These calculated values have been blurred a little, so none is exact

crystal & space group & system & functional & remark & result \\
\hline
β-Si3N4 & - & O_i [0] & approximate r2SCAN & - & kinetic barrier to long-range diffusion (along [0 0 1]) 1.18 eV \\
YF3 & Pnma & migration of interstitial N, orthorhombic, charge -3 & approximate HSE06 & r2SCAN's barrier changed by +0.31 eV from the smaller supercell to the larger, so it may not be converged in the cell's size & migration barrier (along [0 0 1]) 1.27 eV \\
MoS2 & P63/mmc & +1 state of Ag in interstitial configuration, bulk 2H & approximate HSE06 & - & migration barrier (within the (0 0 1) plane) 0.42 eV \\
SnO2 & P42/mnm & sulfur migration by the interstitial mechanism, rutile, charge +2 & approximate HSE06 & - & migration enthalpy (along [0 0 1]) 1.25 eV \\
BAs & F-43m & +1 state of diffusing N interstitials, zinc-blende & approximate r2SCAN & - & diffusion barrier (in all three dimensions) 1.4 eV \\
Si & Fd-3m & Mn_i in charge state +1, diamond-cubic, unpaired electrons: 4 & approximate r2SCAN & - & migration energy (in all three dimensions) 0.52 eV \\
MgO & Fm-3m & S_O with a neighbouring V_O with charge +2, rock-salt & approximate HSE06 & - & energy barrier for diffusion (excluding formation) (in all three dimensions) 2.1 eV \\
AlN & - & B interstitial in the +3 charge state, wurtzite & approximate HSE06 & - & kinetic barrier to long-range diffusion (within the (0 0 1) plane) 1.1 eV \\
GaSb & - & Sn atom at an interstitial site [+2], zinc-blende & approximate r2SCAN & - & hopping barrier for long-range diffusion (in all three dimensions) 1.52 eV \\
bulk 2H-WSe2 & - & Fe atom at an interstitial site [+1], unpaired electrons: 3 & approximate r2SCAN & - & hopping barrier for long-range diffusion (within the (0 0 1) plane) 0.47 eV \\
AlAs & - & +1 state of Cl(i), zinc-blende & approximate r2SCAN & - & hopping barrier for long-range diffusion (in all three dimensions) 1.05 eV \\
In2O3 & Ia-3 & Zr migration by the vacancy mechanism, bixbyite, on In's site, paired with a vacancy of In, charge -2 & approximate HSE06 & - & migration energy (in all three dimensions) 2.45 eV \\
monoclinic HfO2 & - & N atom at an interstitial site in charge state +3 & approximate r2SCAN & - & migration barrier (within the (1 0 0) plane) 1.53 eV \\
Y3Al5O12 & - & interstitial Ag atom with charge +1, garnet & approximate r2SCAN & - & energy barrier for diffusion (excluding formation) (in all three dimensions) 0.77 eV \\
YOF & - & diffusing Ga interstitials in charge state +3, rhombohedral & approximate r2SCAN & In r2SCAN a form with the displaced host atom further from the guest, or the host further rearranged, lies up to 0.4 eV below the lowest compact form; In r2SCAN the search met a form with two or more host atoms on other elements' sites, 2.1 eV under the path's top & hopping barrier for long-range diffusion (within the (0 0 1) plane) 1.96 eV \\
bulk 2H-WS2 & - & Ca atom at an interstitial site carrying total charge +2 & approximate r2SCAN & r2SCAN's barrier changed by -0.29 eV from the smaller supercell to the larger, so it may not be converged in the cell's size & energy barrier for diffusion (excluding formation) (within the (0 0 1) plane) 1.63 eV \\
Pt & Fm-3m & Mo_Pt + V_Pt complex, fcc & approximate r2SCAN & - & migration barrier (in all three dimensions) 2.48 eV \\
rhombohedral LiTaO3 & - & As interstitial in charge state +3 & approximate r2SCAN & - & migration enthalpy (in all three dimensions) 3.34 eV \\
Ga2O3 & C2/m & migration of interstitial H, β-phase, charge +1 & approximate r2SCAN & - & rate-limiting migration barrier (along [0 1 0]) 0.4 eV \\
bixbyite Sc2O3 & - & Pt_i in the 0 charge state & approximate r2SCAN & - & migration barrier (in all three dimensions) 1.03 eV \\
BeO & P63mc & vacancy-mediated C diffusion, wurtzite, on O's site, paired with a vacancy of O, charge -2 & approximate r2SCAN & At the highest saddle the closed shell isn't the lowest electronic state & energy barrier for diffusion (excluding formation) (within the (0 0 1) plane) 5.23 eV \\
Rh & Fm-3m & gold hopping via vacancies, fcc, on Rh's site, paired with a vacancy of Rh & approximate r2SCAN & - & migration barrier (in all three dimensions) 2.04 eV \\
zinc-blende CdTe & - & interstitial Ag atom, q = +1 & approximate HSE06 & - & hopping barrier for long-range diffusion (in all three dimensions) 0.66 eV \\
ZrO2 & P21/c & Mo in interstitial configuration with charge +2, monoclinic, unpaired electrons: 2 & approximate r2SCAN & In HSE06 the form with 0 unpaired electrons is 0.13 eV lower, and its own barrier is 3.35 eV & energy barrier for diffusion (excluding formation) (along [1 0 1]) 2.76 eV \\